Values estimated by a neural network for real and hypothetical materials (not calculations).

- Al5BiP4 [No. 82], at 300 K: ML-DFT (r2SCAN) isotopically pure lattice thermal conductivity 23.9 W/(m K)
- Ga4Ti3O12 [No. 12], temperature: 300: ML-DFT (r2SCAN) mean lattice thermal conductivity with one isotope of each element at 300 K by the Boltzmann equation in r2SCAN 5.5 W/(m K)
- Ba2RhTaO6 [Fm-3m], at 300 K: ML-DFT (r2SCAN) isotopically pure lattice thermal conductivity 10.4 W/(m K)
- Na3NbS4 [No. 43], at 300 K: ML-DFT (r2SCAN) isotopically pure lattice thermal conductivity 0.57 W/(m K)
- AlFe2AgAsO7 [No. 166], at 300 K: ML-DFT (r2SCAN) isotopically pure lattice thermal conductivity 4.5 W/(m K)
- Al2SiO5 [No. 141]: ML-DFT (r2SCAN) mean lattice thermal conductivity with one isotope of each element at 300 K by the Boltzmann equation in r2SCAN 18.8 W/(m K)
- K2FeU3O11 [No. 164], at 300 K: ML-r2SCAN+U isotopically pure lattice thermal conductivity 2.77 W/(m K)
- LaNdO2(O2) [No. 8]: ML-DFT (r2SCAN) mean lattice thermal conductivity with one isotope of each element at 300 K by the Boltzmann equation in r2SCAN 7.9 W/(m K)
- YTaP6N2O16 [No. 2], at 300 K: ML-DFT (r2SCAN) isotopically pure lattice thermal conductivity 2.49 W/(m K)
- Ca5Al2Sn2Se8 [No. 60], at 300 K: ML-DFT (r2SCAN) isotopically pure lattice thermal conductivity 1.39 W/(m K)
- Na2PdSe2 [No. 36]: ML-r2SCAN+rVV10 mean lattice thermal conductivity with one isotope of each element at 300 K by the Boltzmann equation in r2SCAN 1.84 W/(m K)
- BWN3 [Pm], at 300 K: ML-DFT (r2SCAN) isotopically pure lattice thermal conductivity 71 W/(m K)
- CsHgIBrF [No. 5], at 300 K: ML-DFT (r2SCAN) isotopically pure lattice thermal conductivity 0.300 W/(m K)
- Sc3InS6 [Pnnm]: ML-DFT (r2SCAN) mean lattice thermal conductivity with one isotope of each element at 300 K by the Boltzmann equation in r2SCAN 1.55 W/(m K)
- Rb4OsO6 [No. 167]: ML-DFT (r2SCAN) mean lattice thermal conductivity with one isotope of each element at 300 K by the Boltzmann equation in r2SCAN 0.95 W/(m K)
- Sr3Be12Ge11PtO39 [No. 14], at 300 K: ML-DFT (r2SCAN) isotopically pure lattice thermal conductivity 4.1 W/(m K)
- BaGa2Te4 [No. 66]: ML-DFT (r2SCAN) mean lattice thermal conductivity with one isotope of each element at 300 K by the Boltzmann equation in r2SCAN 1.67 W/(m K)
- NaTl3Be2F8 [P31]: ML-DFT (r2SCAN) mean lattice thermal conductivity with one isotope of each element at 300 K by the Boltzmann equation in r2SCAN 0.49 W/(m K)
- Dy5Mo(BO3)6 [P-1], at 300 K: ML-r2SCAN+U isotopically pure lattice thermal conductivity 4.3 W/(m K)
- CrAsTe [No. 198], temperature: 300: ML-DFT (r2SCAN) mean lattice thermal conductivity with one isotope of each element at 300 K by the Boltzmann equation in r2SCAN 17.6 W/(m K)
- Ca15Hf2Zn8O27 [No. 71], temperature: 300: ML-DFT (r2SCAN) mean lattice thermal conductivity with one isotope of each element at 300 K by the Boltzmann equation in r2SCAN 3.8 W/(m K)
- NaNbTe2 [No. 11], at 300 K: ML-r2SCAN+rVV10 isotopically pure lattice thermal conductivity 2.44 W/(m K)
- BaCa2Sc6O12 [P-6], at 300 K: ML-DFT (r2SCAN) isotopically pure lattice thermal conductivity 4.5 W/(m K)
- C8H8Cd2N16 [P21/c], at 300 K: ML-DFT (r2SCAN) isotopically pure lattice thermal conductivity 1.31 W/(m K)
- KLi6(BO3)2F [No. 62], at 300 K: ML-DFT (r2SCAN) isotopically pure lattice thermal conductivity 1.59 W/(m K)
- NaLiO [No. 4], temperature: 300: ML-DFT (r2SCAN) mean lattice thermal conductivity with one isotope of each element at 300 K by the Boltzmann equation in r2SCAN 4.1 W/(m K)
- La3PrHf4O14 [No. 166], temperature: 300: ML-DFT (r2SCAN) mean lattice thermal conductivity with one isotope of each element at 300 K by the Boltzmann equation in r2SCAN 2.07 W/(m K)
- Zn3GaN3 [No. 14], temperature: 300: ML-DFT (r2SCAN) mean lattice thermal conductivity with one isotope of each element at 300 K by the Boltzmann equation in r2SCAN 2.94 W/(m K)
- V2Mg(SO4)2 [No. 14], at 300 K: ML-r2SCAN+U isotopically pure lattice thermal conductivity 5.1 W/(m K)
- Tm2Te2Se [No. 166]: ML-r2SCAN+rVV10 mean lattice thermal conductivity with one isotope of each element at 300 K by the Boltzmann equation in r2SCAN 4.3 W/(m K)
- KSmP4O12 [No. 15]: ML-DFT (r2SCAN) mean lattice thermal conductivity with one isotope of each element at 300 K by the Boltzmann equation in r2SCAN 1.27 W/(m K)
- calcium molybdate (CaMoO4) [No. 13], at 300 K: ML-r2SCAN+U isotopically pure lattice thermal conductivity 2.75 W/(m K)